A fitted model's guesses for materials that may not exist (not first-principles results):

According to ML-r²SCAN, tetragonal Ga₂Ir₃V in P4/mmm, No. 123 has a bare plasma frequency ωpl of 4.74 eV.
At the ML-r²SCAN level, tetragonal TiV₂ in I4/m, No. 87 shows a bare plasma frequency ωpl of 3.41 eV.
According to ML-r²SCAN, trigonal Ba₂Cu₂Na₃ in P3̄c1, No. 165 has a plasma energy ħω_p (r2SCAN) of 2.75 eV.
At the ML-r²SCAN level, tetragonal B₃CaGa₁₄Mg₆Pd in I4mm, No. 107 shows a bare plasma frequency ωpl of 4.09 eV.
At the ML-r²SCAN level, tetragonal Ag₂PdY in I4/mmm, No. 139 shows a bare plasma frequency ωpl of 4.74 eV.
According to ML-r²SCAN, Hf2Ag3Pd4Pt in P4mm has a bare plasma frequency ωpl of 4.14 eV.
According to ML-r²SCAN, cubic P₄Rh₄S₃ in I4̄3m, No. 217 has a bare plasma frequency ωpl of 1.90 eV.
At the ML-r²SCAN level, monoclinic AgBiMgRu₂Zn in Pm, No. 6 shows a bare plasma frequency ωpl of 3.00 eV.
At the ML-r²SCAN level, tetragonal Nb₃Re₂Sc₂Ta₂₆W₉ in I4/mmm, No. 139 shows a bare plasma frequency ωpl of 4.90 eV.
At the ML-r2SCAN+U level, orthorhombic Br₅Ce₂F₂ in Cmmm, No. 65 shows a bare plasma frequency ωpl of 0.75 eV.
According to ML-r²SCAN, ScZrAg2 in P4mm has a bare plasma frequency ωpl of 3.70 eV.
At the ML-r²SCAN level, monoclinic Sn₂VZr₈ in Pc, No. 7 shows a bare plasma frequency ωpl of 1.54 eV.
At the ML-r²SCAN level, orthorhombic RhSb₆Sn in Pmm2, No. 25 shows a bare plasma frequency ωpl of 3.03 eV.
At the ML-r2SCAN+rVV10 level, tetragonal La₄O₂Sb₃Sr₂ in I4/mmm, No. 139 shows a bare plasma frequency ωpl of 2.23 eV.
According to ML-r²SCAN, monoclinic Ba₄CuSn₁₀Zn₂ in Cm, No. 8 has a bare plasma frequency ωpl of 3.00 eV.
At the ML-r²SCAN level, rhombohedral GaNi₂Zn₄ in R3̄m, No. 166 shows a bare plasma frequency ωpl of 6.21 eV.